Estimates, from a fitted model

Columns: ML-estimated band gap [eV]; ML-estimated Debye temperature θ_D [K]
MgCu2Te4Ge: 1.0, 218
CdTe0.91S0.09: 1.5, 160
Cs3Sm0.75Sc0.25Cl6: 5.9, 151
Y2CeS2ClO2: 2.2, 311
In5TbSi2O13: 4.3, 425
Ba0.04Zn0.96Se: 2.7, 268
Na8GeS6: 3.0, 304
Ti0.66Ta0.34O2: 1.1, 599